Estimates, from a fitted model

# ML-estimated forbidden gap [electronvolts]; ML-estimated volume per atom [Å³]
Gd0.89Lu0.11VO4 (I41/amd, tetragonal) 3.77 13.7
Nb2TeO6 2.60 13.6
Sr7B3O9F5 5.61 14.3
Ca2CdO3 4.08 13.5
Cu1.97Ni0.03O 2.28 12.8
Mg0.2Zn2.8As2 1.08 20
HgSiSb2 0.31 29
Ca3.1Ce0.9Bi3 0.23 32
Te8Al5Au (P-42c, tetragonal) 1.56 31
SbTl3O4 2.50 19.7
Li2TeOsO5 1.61 11.9
Hg2.96Pb0.04AsS4Br 2.41 25
Al0.99Ga0.01S0.93 (Fm-3m, cubic) 2.43 18.1
Cs2WO2.05Cl3.95 3.16 28
RbBa2Ta3O10 (Pna21, orthorhombic) 3.80 15.1
TlPbBr3 2.84 33
ZrPCl 1.40 23
SnTe0.1S0.9 1.00 25
BaSiAs2 1.32 27
HoNi0.92Sb0.99P0.01 0.14 21
Zn0.03Mg0.97O 7.52 9.3
Cs2SiS3 3.86 33
RbNiI3 1.48 35
BeBi2Se4 (C2/m, monoclinic) 0.78 26
Ce2Te2.4Se0.6 1.16 32
Bi2Te2.9Se0.1 0.19 34
AgHg2InTe4 0.19 33
Cs2MgCl3.6F0.4 7.46 30
CsZn2B3S7 3.61 22
Mn0.3Ni0.7O (Fm-3m) 3.29 9.6
CuO0.98Te0.02 1.46 10.7
C4H19K19Hg7O4Se19 2.29 23